Surrogate-model predictions

crystal  functional  remark  work of separation [J/m^2]
Ir(111) on Sr-ended SrSnO3(010) (orthorhombic perovskite structure)  surrogate r2SCAN+rVV10  this method failed a lab check: a work of adhesion's change between two substrates  0.98
NbAs(001) (I41md) on CdS(11-20) (P63mc)  surrogate r2SCAN+rVV10  this method failed a lab check: work of separation  2.32
Im-3m Na(100) on R-3m Ba2PCl(10-14)  surrogate r2SCAN+rVV10  this method failed a lab check: work of separation  0.36
NbSi2(10-10) (P6222) on BiInO3(100) (Pna21)  surrogate r2SCAN+rVV10  this method failed a lab check: work of separation  2.17